Read every value below as a machine-learned estimate of what the stated method would give, not as a calculation or measurement. Some random noise has been added.

Here the binding energy (separated minus paired, all defects neutral) for a complex of the Si_N substitutional defect and Si substituting for N at nearest-neighbour separation in cubic BN is given by surrogate HSE06 as 2.1 eV.
Applied to an added Cl atom on top of the layer as a nearest neighbour of the C_Te substitutional defect in monolayer MoTe2, surrogate HSE06 gives the defect-pair binding energy (all species neutral, positive for attraction) as 1.7 eV.
The surrogate HSE06 prediction for the pair binding energy of a pair of adjacent defects in tetragonal SrTiO3 comprising a single Hf interstitial and substitutional S on the O site (remark: all defects neutral) is 1.0 eV.
Note on a complex of a single Si atom replacing N and an interstitial C atom at nearest-neighbour separation in cubic BN: neutral binding energy (referenced to the two isolated neutral defects, positive if pairing is favoured) with surrogate HSE06 is about 2.25 eV.
